Compound, Space group, System, Theory, Remark, Ionization energy [eV]
Dy2Mn2O7, Fd-3m, (211) surface, ML-r2SCAN+U, 4f levels left out, 5.19
Sb2MgO4, P42/mbc, (1 1 0)-oriented surface, ML-DFT (r2SCAN), -, 6.18
MgCN2, Cmcm, (1 3 0)-oriented surface, ML-DFT (r2SCAN), -, 5.43
PdC2Si21O48, C2, (1 0 0)-oriented surface, ML-DFT (r2SCAN), -, 6.98
PrY3S6, P21/m, (210) surface, ML-r2SCAN+rVV10, 4f levels left out, 6.06
MgFe2O4, P-1, (1 0 -1)-oriented surface, ML-DFT (r2SCAN), -, 5.24
SrCdSn2S6, R-3, (0001)-oriented surface, ML-DFT (r2SCAN), -, 5.29
PbY2Te4, Pnma, (0 1 1)-oriented surface, ML-r2SCAN+rVV10, -, 5.26
Na3Zn(OH)S3·H2O, P-1, (0 0 1)-oriented surface, ML-r2SCAN+rVV10, -, 4.85
Zn3NI3, Pmm2, (0 1 0)-oriented surface, ML-r2SCAN+rVV10, -, 5.96
Al2SnTe, P-4m2, (1 1 2)-oriented surface, ML-DFT (r2SCAN), -, 4.83
Mg5CaO6, C2/m, (131) surface, ML-DFT (r2SCAN), -, 4.84
Pb3ZrO5, Pmma, (0 1 2)-oriented surface, ML-DFT (r2SCAN), -, 4.94
Si5As6O25, P-1, (0 1 -1)-oriented surface, ML-DFT (r2SCAN), -, 8.21
RbGaGe2O6, C2/c, (1 1 0)-oriented surface, ML-r2SCAN+rVV10, -, 6.81
CaSr2Cd3F12, Pmm2, (1 1 0)-oriented surface, ML-r2SCAN+rVV10, -, 7.65